Approximate values: calculated results with some random noise added.

If you need the hole barrier from the first layer into the second for Hg0.3125Cd0.6875S/Cd0.25Mg0.75S0.4375Se0.5625 on InP(001), approximate HSE06 + spin-orbit coupling gives 0.23 eV.
Property: hole barrier from the first layer into the second; system: the Ga0.3125Al0.6875Sb/Al0.9375In0.0625Sb heterojunction, pseudomorphic on InAs(001); approximate HSE06 + spin-orbit coupling value: about 0.08 eV.
If you need the hole barrier from the first layer into the second for Al0.6875Ga0.3125N/AlN on AlN(10−10) (remark: this method failed a lab check: barrier for holes), approximate HSE06 + spin-orbit coupling gives 0.1 eV.
System: MgS/Zn0.75Mg0.25Se on GaAs(110); functional: approximate HSE06 + spin-orbit coupling; hole barrier from the first layer into the second: about -1.64 eV.
Approximate HSE06 + spin-orbit coupling puts the hole barrier from the first layer into the second for the In0.25Al0.3125Ga0.4375P/Al0.5625In0.4375P heterojunction, pseudomorphic on GaAs(001) at about 0.38 eV.
The approximate HSE06 + spin-orbit coupling result for the hole barrier from the first layer into the second of the Ga0.375Al0.625Sb/InP0.3125As0.6875 heterojunction, pseudomorphic on GaSb(001) is about 0.57 eV.
The approximate HSE06 + spin-orbit coupling prediction for the hole barrier from the first layer into the second of the AlN/In0.0625Al0.0625Ga0.875N heterojunction, pseudomorphic on Al0.0625Ga0.9375N(0001) (remark: this method failed a lab check: barrier for holes) is about -0.78 eV.
With approximate HSE06 + spin-orbit coupling, the hole barrier from the first layer into the second for the Al0.25Ga0.75As0.125P0.875/GaP heterojunction, pseudomorphic on GaP(110) is 0.0 eV.
